# Properties predicted by machine learning for possibly hypothetical materials

Compound; Functional; Remark; Result
melt-quenched amorphous (SiO2)0.59(GeO2)0.254(Al2O3)0.081(Y2O3)0.075; ML-r²SCAN+rVV10; a learned potential made the glass; Young's modulus 71 GPa
PbZr0.25Ge0.75O3/Ba0.5Ca0.5Hf0.75Ge0.25O3 heterostructure on a (001) GdScO3 substrate; an ML model of a dielectric-dependent hybrid+SOC; this method failed a lab check; conduction band offset Ec(Ba0.5Ca0.5Hf0.75Ge0.25O3) − Ec(PbZr0.25Ge0.75O3) 2.09 eV